Compound & Symmetry & Functional & Remark & ω$_{max}$(Γ) [cm^-1] \\
\hline
CuBi$_2$SbTe$_5$Pb & R$\bar{3}$m, No. 166 & ML-DFT (r2SCAN) & without LO-TO splitting & 149 \\
strontium dialuminate & C2/c, No. 15 & ML-r²SCANh & without LO-TO splitting & 966 \\
nickel dichromate & P1, No. 1 & ML-r²SCAN+U & without LO-TO splitting & 1048 \\
Sr$_2$GeSe$_4$ & P4$_2$/ncm, No. 138 & ML-DFT (r2SCAN) & without LO-TO splitting & 293 \\
CsSc2GaF10 & P21/c & ML-DFT (r2SCAN) & without LO-TO splitting & 633 \\
Mg$_3$O(OH)$_4$ & P$\bar{3}$m1, No. 164 & ML-r²SCAN+D4 & without LO-TO splitting & 3775 \\
K$_2$MnV$_4$O$_{12}$ & P2$_1$/c, No. 14 & ML-r²SCAN+U & without LO-TO splitting & 999 \\
Ba$_2$LaAsCa$_5$ & Cmc2$_1$, No. 36 & ML-r²SCAN+rVV10 & without LO-TO splitting & 191 \\
La3ScSe6 & P1 & ML-DFT (r2SCAN) & without LO-TO splitting & 236 \\
Mn$_3$AlCoGe$_3$ & P$\bar{1}$, No. 2 & ML-DFT (r2SCAN) & without LO-TO splitting & 346 \\
Zn$_3$(AsCa$_4$)$_2$·8H$_2$O & C2/m, No. 12 & ML-r²SCAN+rVV10 & without LO-TO splitting & 3126 \\
LiInSeS & C2/m, No. 12 & ML-r²SCAN+rVV10 & without LO-TO splitting & 394 \\
ZnScGaN$_4$ & C2, No. 5 & ML-DFT (r2SCAN) & without LO-TO splitting & 1314 \\
LiNdW$_2$O$_8$ & I$\bar{4}$, No. 82 & ML-DFT (r2SCAN) & without LO-TO splitting & 928 \\
Sn(N$_3$)$_3$ & P$\bar{1}$, No. 2 & ML-r²SCANh & without LO-TO splitting & 2282 \\
LiInSe2 & I-42d & ML-r²SCAN+rVV10 & without LO-TO splitting & 348 \\
Zn$_2$MoO$_5$ & P$\bar{1}$, No. 2 & ML-DFT (r2SCAN) & without LO-TO splitting & 942 \\
Ba$_2$ZnSe$_3$ & Pnma, No. 62 & ML-r²SCAN+rVV10 & without LO-TO splitting & 216 \\
Ca$_3$Zn$_3$Hg$_2$Pt$_4$C$_4$O$_{24}$ & R32, No. 155 & ML-r²SCANh & without LO-TO splitting & 1332 \\
Hg$_2$SnS$_4$ & I$\bar{4}$, No. 82 & ML-r²SCAN+rVV10 & without LO-TO splitting & 346 \\
KSbO3 & R-3 & ML-r²SCANh & without LO-TO splitting & 682 \\
rubidium metaphosphate & Cmcm, No. 63 & ML-DFT (r2SCAN) & without LO-TO splitting & 1281 \\
Sr4SiSnS8 & Fddd & ML-DFT (r2SCAN) & without LO-TO splitting & 513 \\
KCaGaO3 & Cmc21 & ML-r²SCAN0 & without LO-TO splitting & 737 \\